Estimates, from a fitted model

For each compound: ML-estimated Poisson coefficient; ML-estimated volume per atom [Å³]; ML-estimated thermal conductivity λ [W m⁻¹ K⁻¹]; ML-estimated polycrystalline Young's modulus [GPa]
Zr2V8C9N = 0.21, 10.19, 18, 400
LaFe5 = 0.30, 15.59, 13, 120
Hf0.98Zr0.02O2 = 0.28, 11.41, 7.2, 270
MoC0.907N0.1 = 0.24, 10.48, 32, 490
Ho0.05Dy0.95 = 0.25, 31.3, 8, 61
GeHgO3 = 0.37, 12.46, 4.4, 100
Re3P7 = 0.21, 14.59, 18, 340
Y2Ta8Hf9N = 0.31, 20.6, 10, 130